1. melt-quenched amorphous Ga–Si–Te (18 at.% Ga, 16 at.% Si and 66 at.% Te): an ML model of a learned potential specific mass 4.7 g/cm^3
2. junction between Ba0.5Ca0.5Hf0.25Sn0.75O3 and BaTiO3, coherently strained to (001)-oriented SrZrO3: an ML model of a dielectric-dependent hybrid + spin-orbit coupling (remark: this method failed a lab check) valence band offset (Ba0.5Ca0.5Hf0.25Sn0.75O3 relative to BaTiO3) -1.0 eV
3. Hf5Sb2O12 in C2/m: ML-DFT (r2SCAN) mh* 1.8 m_e
4. amorphous As31Sb5Te64: an ML model of a learned potential specific mass 5.6 g/cm^3
5. WGa deposited on amorphous SiO2: ML-DFT (r2SCAN) (remark: a learned potential made the glass) unrelaxed Wad 0.2 J/m²
6. GdPSe3S in P-1: ML-r²SCAN+rVV10 mh* 1.5 m_e
7. Sr3Mg4Mo6S10O41 in P-1: ML-r²SCAN+rVV10 average electron effective mass 17 m_e
8. ZnNi3GeC in P-6m2: ML-DFT (r2SCAN) shear modulus μ 61 GPa
9. SrBe4Al3PN8 in P4/m: ML-DFT (r2SCAN) bulk modulus K 195 GPa
10. CsTiGe2S7 in C2: ML-hybrid DFT (HSE06) electronic dielectric constant 4.9
11. ZrSnGe2Se6 in P312: ML-r²SCAN+rVV10 mh* 0.8 m_e
12. BiO2(111) (C2/c) on Cu(111) (Fm-3m), lattice match 4: ML-r²SCAN+rVV10 (remark: this method failed a lab check) interfacial work of separation 2.3 J/m²
13. FeSi8Bi2P4O32 in C2/c: ML-DFT (r2SCAN) electronic part of the relative permittivity at the r²SCAN level 3.0
14. ScTaO4 in P21/c, (11-1) surface: ML-DFT (r2SCAN) Ead of H using r²SCAN 0.7 eV
15. potassium gallium germanide K3GaGe4 in Pmmn, (110) face: ML-DFT (r2SCAN) surface energy per unit area 0.3 J/m²
16. barium indium technetium oxide Ba2InTcO6 in Fm-3m: ML-DFT (r2SCAN) formation energy per atom -2.4 eV/atom
17. copper containing dissolved hafnium at 500 kelvin: ML-DFT (r2SCAN) intergranular segregation free energy -0.9 eV
18. junction between β-Ga1.5Al0.5O3 and β-In0.25Al0.75GaO3, coherently strained to (010)-oriented β-Al0.5In0.25Ga1.25O3: an ML model of a dielectric-dependent hybrid + spin-orbit coupling (remark: this method failed a lab check) conduction band offset (β-Al0.75In0.25GaO3 relative to β-Al0.5Ga1.5O3) 0.1 eV
19. Ca6SiN4 in Cmcm: ML-DFT (r2SCAN) Drude plasma frequency 1.5 eV
20. Au in Fm-3m, dilute Os impurity: ML-DFT (r2SCAN) heat of solution ΔH_sol from the pure element 2.2 eV
21. Zr3Co on Ge(111): ML-r²SCAN with HSE06 band edges (remark: this method failed a lab check) φBn 0.5 eV
22. CrSbS in P213, (100) surface, from the bulk band edges: ML-DFT (r2SCAN) ionisation energy 5.1 eV
23. melt-quenched amorphous PBOx (P:B = 92:8): ML-r²SCAN+rVV10 (remark: a learned potential made the glass) energy of formation from the elements -2.2 eV/atom
24. cesium mercury fluoride CsHgF3 in Pm-3m: ML-DFT (r2SCAN) mh* 0.9 m_e
25. Mo2C(101) (Pbcn) contact on As2Te3(100) (C2/m): ML-r²SCAN+rVV10 with HSE06 band edges (remark: this method failed a lab check) φBn 0.3 eV
26. Cs3Al3In2As6Se17 in C2/c: ML-r²SCAN and r²SCAN+rVV10 electronic dielectric constant 5.7
27. melt-quenched amorphous Hf0.64La0.19Zr0.17Ox: ML-r²SCAN+rVV10 (remark: a learned potential made the glass) energy of formation from the elements -3.8 eV/atom
28. IrSn on AlSb(110): ML-DFT (r2SCAN) interface energy per unit area 0.3 J/m²
29. NiInAlO4 in P4122: ML-DFT (r2SCAN) static relative permittivity 9
30. yttrium vanadium tin phosphide Y2VSn2P4 in P4/mbm: ML-DFT (r2SCAN) Drude plasma frequency 3.4 eV
31. crystalline Ta3Al deposited on amorphous ZrO2: ML-DFT (r2SCAN) (remark: a learned potential made the glass; this method failed a lab check) effective metal work function 3.7 eV
32. melt-quenched amorphous Zr0.47Ta0.34La0.19Ox: ML-r²SCAN with HSE06's shift (remark: a learned potential made the glass; this method failed a lab check) estimated Eg (Tauc) 5.0 eV